Machine-learning estimates, not calculations

## tetragonal Nb3B2(100) covered by hexagonal TaS2(0001)
estimated r2SCAN+rVV10 results
work of separation: 2.26 J/m²

## tetragonal Hf2Si(211) covered by orthorhombic MoP2(010)
estimated r2SCAN+rVV10 results
work of separation: 3.05 J/m²